Estimated by a model fitted to DFT

{"compound": "diamond cubic Si", "space_group": "Fd-3m", "system": "S on Si's site next to Ti on Si's site", "method": "surrogate HSE06", "energy released by the reaction S_Si(+1) + Ti_Si(0) → S_Si–Ti_Si(+1) [eV]": 0.78}